Estimates, from a fitted model

# ML-estimated average volume per atom [Å^3]; ML-estimated thermal conductivity [W/(cm K)]; ML-estimated melting point [kelvins]; ML-estimated Debye temperature Θ_D [K]; ML-estimated enthalpy of formation from the elements [eV atom⁻¹]
PrOsO₄ = 12.9 0.035 1761 400 -2.31
NaErV₂Se₆ = 22 0.0071 1239 210 -1.17
I₆N₂Se₄ClO = 32 0.0069 393 120 0.04
Na₂GdO₃ = 13.9 0.042 1716 410 -2.55
AgNbS3 = 18.6 0.011 1310 280 -0.77
Zr3Al3Si0.03C0.97 = 17.2 0.13 1971 470 -0.69
Fe₂InB₂ = 10.7 0.13 1453 480 -0.15
HfHg₃S₂Cl₆ = 26 0.0042 717 130 -1.13
GaO (gallium monoxide) = 14.7 0.20 1619 370 -1.99
SmAgS₂ = 22 0.009 1502 240 -1.53
CsCuSe4 (P212121) = 29 0.0071 748 150 -0.49
Na₃Rb₃Ti₂F₁₂ = 15.6 0.012 1041 330 -3.34
MgSb₂F₁₂ (magnesium hexafluoroantimonate) = 13.6 0.022 607 290 -2.63
BrC6H9NOS = 11.1 0.016 399 230 -0.16
La₃CaVO₈ = 15.1 0.017 2089 390 -3.48
Ba2Ni2Te2P2O13 = 13.7 0.018 1395 340 -2.17
Cs₄Cr₃Zr₄O₁₇ = 16.9 0.020 1670 320 -2.82
Sr2InBiS5 (Cmc21) = 25 0.0079 1308 240 -1.38
CsTlCl₄ = 33 0.0060 599 110 -1.36
SmGa3(BO3)4 = 9.7 0.044 1516 580 -2.71
NaCsSm2F8 = 16.1 0.016 1178 280 -3.96
YbC₃Sc₅N₉H₂ = 11.8 0.058 1725 470 -1.23
Cs₃HfP₃ (C2/m, #12) = 35 0.008 1110 150 -0.80
Eu5Rh4 (Pnma) = 24 0.077 1150 170 -0.48